Every entry in this file is a machine-learned estimate of what the listed functional would return, not a calculated or measured result. Some random noise has been added.

Modelling the P4V cluster in diamond-cubic Ge with estimated HSE, one finds that the total binding energy (energy released on assembling the neutral cluster from isolated neutral defects) is 5.60 eV.
The table lists the estimated r²SCAN best-site segregation energy (interface minus semiconductor interior) for the zinc interstitial at an interface site in the a-TiO2/Si(001) stack (remark: an idealized interface; a learned potential made the glass) as about -1.93 eV.
Property: binding energy (positive if they attract) (between neutral defects); system: Be on the Y site adjacent to As on the O site in C-type yttria; estimated HSE value: 2.3 eV.
The estimated HSE number for the E_b (neutral defects, positive if bound) of Ag_Si-W_Si in zincblende SiGe (long-range-ordered alloy) is about 0.5 eV.
When a sulfur–carbon defect pair (S_O–Cᵢ) in cubic yttrium(III) oxide is treated with estimated HSE, the binding energy of the complex for neutral pair from neutral constituents (energy cost of separating the pair) is about 0.8 eV.
The E_bind (energy cost of separating the pair) for neutral pair from neutral constituents obtained with estimated HSE for Al on Si's site next to N on Si's site in diamond cubic Si (Fd-3m) is about 1.9 eV.
The table lists the estimated HSE E_b for neutral pair from neutral constituents (energy cost of separating the pair) for a nearest-neighbor Y_{Ge}–Pt_{i} pair in tetragonal germanium(IV) oxide as 3.9 eV.
The estimated HSE functional places the pairing energy (neutral defects, positive if bound) for the Ag_{Si}-B_{Si} associate in Si at 0.45 eV.
Using estimated r2SCAN+rVV10, we find that the film-substrate work of separation (including relaxation, with the impurity remaining on the surface where it is more stable) for TiN(001) on OsO2(110) with an amount of chlorine equivalent to 1/3 ML where the two meet (remark: this method has passed no lab check, and failed one on pairs that react) is 1.4 J m⁻².
Entry for a vacant site bordered by two Be and two Sb in substitutional positions in diamond-cubic Ge (remark: all defects neutral): estimated HSE total vacancy-dopant binding energy = 4.5 eV.
The attachment energy (one extra neutral interstitial joining a neutral cluster, positive if bound) obtained with estimated HSE for the lithium interstitial trapped by the vacancy-centred GeV cluster in diamond cubic Si is 1.9 eV.
With estimated r2SCAN+rVV10, the film-substrate work of separation (including relaxation, with the impurity remaining on the surface where it is more stable) for TiN(001) deposited over 7.8 phosphorus atoms per square nanometre on SrF2(110) (remark: this method failed a lab check: a work of adhesion's change between two substrates) is about 0.5 J m⁻².
Within estimated r2SCAN+rVV10, the separation energy per unit area (after relaxation, impurity kept on the side that minimizes the energy) for an overlayer of Pb(001) on TaSi2(10-11) with 9.9e14 chlorine atoms per square centimetre at the buried interface (remark: this method has passed no lab check, and failed one on pairs that react) comes to 0.6 J m⁻².
We consider the Nb (bcc)/Si(001) interface with interstitial hafnium (remark: an idealized interface), for which the estimated r²SCAN interfacial segregation energy is -3.08 eV.
